ML-HSE06 gives orthorhombic InNd4O16Ra4Sc3 (No. 35) (remark: 4f levels left out) an estimated bandgap energy of 4.77 eV.

ML-r²SCAN gives tetragonal AlGa3Ir4Y2 (No. 115) an estimated bandgap energy of 0.00 eV.

ML-r²SCAN predicts that a neutral Be vacancy (VBe) in tetragonal Be2Cu9Pd4 (No. 81) (Be-rich conditions) has a defect formation energy of 1.31 eV.

ML-r2SCAN+rVV10 with HSE06 band edges predicts that molybdenum ditelluride monolayer in contact with zinc(10-10) (remark: this method failed a lab check) has an electron injection barrier of 0.61 eV.

ML-r2SCAN+rVV10 predicts that a neutral O vacancy (VO) in three-layer Aurivillius Bi2La2O12Ti3 (O-rich conditions) has a defect formation energy of 3.92 eV.

ML-r2SCAN and r2SCAN+rVV10 gives MgIn2S4 (I-4) an ε_s of 8.1.

ML-r2SCAN+rVV10 predicts that trigonal CuS2Sn (No. 156) has a bulk elastic modulus of 69 GPa.

ML-LDA predicts that the (0001) surface of K2Ta3Ti6Bi9 (R3m) has a work function of 2.28 eV.

ML-r2SCAN with hybrid band edges predicts that an a-Ho0.8Mg0.2O1.8Si0.2/4H-SiC gate stack (remark: a learned potential made the glass; this method failed a lab check; 4f levels left out) has a conduction-band edge of Ho0.8Mg0.2O1.8Si0.2 above that of 4H-SiC of 0.62 eV.

ML-r²SCAN gives a neutral Zn vacancy (Vac(Zn)) in tetragonal GaV2Zn (No. 129) (Zn-rich conditions) a defect formation energy of 1.26 eV.

ML-r²SCAN predicts that non-crystalline Se50S36Ge14 (remark: a learned potential made the glass) has a low-frequency dielectric constant of 6.48.

ML-r²SCAN gives orthorhombic HfRb2Te5Zn2 (No. 63) a bulk elastic modulus of 21.8 GPa.

ML-r²SCAN predicts that trigonal Al9FeSc4Si3 (No. 156) has a ΔH_f of -0.44 eV atom⁻¹.

ML-PBEsol gives an orthorhombic Ge3PdTe4(101) slab (No. 44) a work function of 4.68 eV.

ML-r2SCAN+rVV10 gives Be and Si on each other's sites in tetragonal BeIn2SiTe4 (No. 82) (charge: 0) an E_f (close antisite pair) of 0.34 eV.

ML-r²SCAN gives hexagonal Ba2CdO3 (No. 193) an estimated bandgap energy of 2.17 eV.

ML-r²SCAN predicts that a neutral N vacancy (VN) in trigonal AsLa3N2 (No. 164) (N-rich conditions) has a defect formation energy of 2.49 eV.

ML-HSE06+D3 gives Be5Zn(OH)S5Br (Pm) an estimated bandgap energy of 4.30 eV.

ML-HSE06 predicts that monoclinic GaPO4·H2O (No. 15) has an estimated bandgap energy of 6.49 eV.

ML-r²SCAN gives hexagonal La4OSe6V (No. 186) (remark: without LO-TO splitting) a highest-frequency Γ mode without LO–TO splitting of 350 cm^-1.

ML-r²SCAN gives LiSrZr2F11 (C2/c) (at 300 K) a lattice contribution to thermal conductivity in the isotopically pure limit of 1.50 W m-1 K-1.

ML-r²SCAN predicts that tetragonal CaLa2NSn (No. 123) has a shear modulus μ of 47.1 GPa.

ML-r²SCAN gives tetragonal CuRh9Ta2 (No. 123) a ΔH_f of -0.39 eV atom⁻¹.

ML-r²SCAN predicts that C12H30N2O14 (Cc) has a high-frequency dielectric constant of 2.31.